Surrogate-model predictions for known or invented materials

With ML-HSE06 hybrid DFT, we obtain for the tetragonal Zn2SnS4(102) surface (I-42m) (from the bulk band edges) an ionization energy of 7.13 eV.
Calculations on the (114) surface of Ra3Fe2O6 (I4/mmm) (from the bulk band edges) with ML-HSE06 hybrid DFT yield an ionization energy of 4.32 eV.